{"compound": "amorphous Sn46Zr41Si13 oxide", "method": "ML-r²SCAN with HSE06's shift", "remark": "a learned potential made the glass; this method failed a lab check", "predicted Tauc gap [eV]": 3.9}
{"compound": "non-crystalline Ge₆₇As₃Se₃₀", "method": "ML-r²SCAN with HSE06's shift", "remark": "a learned potential made the glass; this method failed a lab check", "predicted Tauc gap [eV]": 0.5}
{"compound": "non-crystalline 48.9ZnO·44.7ZrO₂·6.4Ta₂O₅", "method": "ML-r²SCAN with HSE06's shift", "remark": "a learned potential made the glass; this method failed a lab check", "predicted Tauc gap [eV]": 4.7}
{"compound": "non-crystalline 58.2HfO₂·39.8SiO₂·2Al₂O₃", "method": "ML-r²SCAN with HSE06's shift", "remark": "a learned potential made the glass; this method failed a lab check", "predicted Tauc gap [eV]": 5.9}